# Learned estimates of DFT results

With ML-DFT-r2SCAN, we obtain for a Pd3Ta electrode on HfSiO4 (remark: a learned potential made the glass) a work of separation W_sep without relaxation of 0.84 J/m2.
With ML-DFT-r2SCAN, we obtain for Ba2B2S5 (P-1) a conduction-band effective mass of 1.92 m₀.